Rough figures, taken from calculations and perturbed at random

Cl migration by the vacancy mechanism in La2O3 in P-3m1 (hexagonal, on O's site, paired with a vacancy of O, charge +1) was studied in approximate r2SCAN (remark: If the spin changes on the way, to 2 unpaired electrons, the barrier in r2SCAN could be as low as 2.40 eV; If the spin changes on the way, to 2 unpaired electrons, the barrier in HSE06 could be as low as 2.57 eV), where its rate-limiting migration barrier (within the (0 0 1) plane) equals 2.24 eV.
Interstitial Sn [+2] in InGaZnO4 in P2/m (ordered crystalline) was studied in approximate HSE06 (remark: r2SCAN's barrier changed by -0.48 eV from the smaller supercell to the larger, so it may not be converged in the cell's size; In r2SCAN a form with the displaced host atom further from the guest, or the host further rearranged, lies up to 0.3 eV below the lowest compact form), where its rate-limiting migration barrier (along [0 1 0]) equals 1.29 eV.
Within approximate HSE06, Mn interstitial, q = +3 in bixbyite Sc2O3 (unpaired electrons: 4) is found to have a hopping barrier for long-range diffusion (in all three dimensions) of 0.75 eV.
The interstitial S atom in the +2 charge state in SnO2 (rutile) was studied in approximate r2SCAN, where its migration enthalpy (along [0 0 1]) equals 1.04 eV.
The +3 state of mobile interstitial Mn in Ga2O3 in C2/m (β-phase, unpaired electrons: 4) was studied in approximate HSE06, where its activation energy for migration (along [0 1 0]) equals 0.97 eV.
Diffusing Zr interstitials with charge 0 in Si (diamond-cubic, unpaired electrons: 2) was studied in approximate r2SCAN (remark: At the lowest form or the saddle a carrier is only weakly bound, and spreads over much of the supercell), where its migration energy (in all three dimensions) equals 1.81 eV.
The +3 state of As interstitial in HfSiO4 in I41/amd (zircon-type) was studied in approximate r2SCAN, where its long-range migration barrier (in all three dimensions) equals 0.99 eV.
Within approximate r2SCAN, Ti migration by the vacancy mechanism in HfO2 in Pca21 (polar orthorhombic, on Hf's site, paired with a vacancy of Hf, charge -4) is found to have a migration barrier (along [0 0 1]) of 2.33 eV.
Cu migration by the interstitial mechanism in GeO2 in P42/mnm (rutile, charge +2, unpaired electrons: 1) was studied in approximate r2SCAN, where its long-range migration barrier (along [0 0 1]) equals 0.58 eV.
Ca on Y moving with a neighbouring V_Y with charge -4 in YOF in R-3m (rhombohedral) was studied in approximate r2SCAN (remark: The guest and the vacancy have formal charges of one sign, so they may repel, and be kept together only by the definition), where its activation energy for migration (within the (0 0 1) plane) equals 3.16 eV.
Within approximate r2SCAN, F atom at an interstitial site in the -1 charge state in BAs in F-43m (zinc-blende) is found to have an energy barrier for diffusion (excluding formation) (in all three dimensions) of 0.91 eV.
Within approximate HSE06, Zn on Al moving with a neighbouring V_Al carrying total charge -4 in AlN (wurtzite) (remark: The guest and the vacancy have formal charges of one sign, so they may repel, and be kept together only by the definition) is found to have a hopping barrier for long-range diffusion (within the (0 0 1) plane) of 2.56 eV.
Mobile interstitial F carrying total charge +1 in BN (zinc-blende) was studied in approximate HSE06 (remark: r2SCAN's barrier changed by +0.38 eV from the smaller supercell to the larger, so it may not be converged in the cell's size), where its hopping barrier for long-range diffusion (in all three dimensions) equals 2.44 eV.
Si_C–V_C pair in charge state -2 in C in Fd-3m (diamond-cubic) was studied in approximate r2SCAN, where its migration barrier (in all three dimensions) equals 7.63 eV.
Within approximate r2SCAN, Br migration by the interstitial mechanism in SiO2 in P3221 (α-quartz, charge +1) is found to have a hopping barrier for long-range diffusion (along [0 0 1]) of 0 eV.
Within approximate HSE06, W migration by the interstitial mechanism in SnO in P4/nmm (tetragonal, charge +2, unpaired electrons: 2) (remark: The search reached its limit of time before it had tried every likely hop, so a lower path is likelier than usual; r2SCAN's barrier changed by +0.36 eV from the smaller supercell to the larger, so it may not be converged in the cell's size; If the spin changes on the way, to 0 unpaired electrons, the barrier in r2SCAN could be as low as 2.15 eV; If the spin changes on the way, to 0 unpaired electrons, the barrier in HSE06 could be as low as 2.08 eV) is found to have an energy barrier for diffusion (excluding formation) (within the (0 0 1) plane) of 2.4 eV.